Machine-learning estimates, not calculations

{"compound": "P-3m1 Zr5Te6(10-10) on Cmce LaOS(110)", "method": "ML-r2SCAN+rVV10", "remark": "this method failed a lab check: work of separation", "work of separation per unit area [J/m2]": 1.12}
{"compound": "RuAl (110) bonded to B-terminated Ta2B (001) (CuAl2 structure)", "method": "ML-r2SCAN+rVV10", "remark": "this method has passed no lab check, and failed one on pairs that react", "interface separation energy [J/m2]": 4.66}